Predictions of a model fitted to DFT for materials that may not exist:

ML-r²SCAN+rVV10, averaged at 300 K run on Sr3Sn2O5S2 (I4/mmm) finished: average hole effective mass = 1.27 mₑ
ML-HSE06+D3 run on BaCu2O4 (Cmmm, orthorhombic) finished: predicted energy band gap = 2.80 eV
ML-r²SCAN+rVV10 run on HfLaAlOx glass (Hf:La:Al = 83:12:5) (remark: a learned potential made the glass) finished: ΔE_form = -3.73 eV per atom
ML-r²SCAN+rVV10 run on Cs3Lu2Cl9 (R-3c, rhombohedral) (remark: without LO-TO splitting) finished: highest phonon wavenumber at q = 0 (without LO–TO splitting) = 297 1/cm
ML-GW (G0W0 from r²SCAN) run on BeP2 (C2221, orthorhombic) finished: predicted energy band gap = 1.93 eV
ML-r²SCAN+rVV10 with HSE06 band edges run on interface between Bi (0001) and ZnTiO3 (0001) finished: n-type Schottky barrier height = 2.25 eV
ML-DFT-r2SCAN run on CrPt2(112) surface (I4/mmm, tetragonal) finished: specific surface energy = 2.07 J/m²
ML-DFT-r2SCAN run on Sr3Pt2Bi3(110) surface (Cmcm, orthorhombic) finished: E_vac − EF = 2.94 eV